{"formula": "Ho2CdTc", "sg": "R-3m", "xc": "ML-DFT-r2SCAN", "lowest plasma frequency [eV]": 3.86}
{"formula": "Ti3Nb2Mo", "sg": "P2_1/m", "xc": "ML-DFT-r2SCAN", "lowest plasma frequency [eV]": 2.77}
{"formula": "Ca2TaAl4CoSi3", "sg": "P6_3/mmc", "xc": "ML-DFT-r2SCAN", "lowest plasma frequency [eV]": 1.92}
{"formula": "Y2CuAg", "sg": "P4/mmm", "xc": "ML-DFT-r2SCAN", "lowest plasma frequency [eV]": 4.69}
{"formula": "Ti2TaC2As2", "sg": "R3", "xc": "ML-DFT-r2SCAN", "lowest plasma frequency [eV]": 2.95}
{"formula": "ScNiC2", "sg": "Amm2", "xc": "ML-DFT-r2SCAN", "lowest plasma frequency [eV]": 1.92}
{"formula": "LiMn", "sg": "P-6m2", "xc": "ML-DFT-r2SCAN", "lowest plasma frequency [eV]": 1.62}
{"formula": "Y6AsSn2", "sg": "C2/m", "xc": "ML-DFT-r2SCAN", "lowest plasma frequency [eV]": 1.42}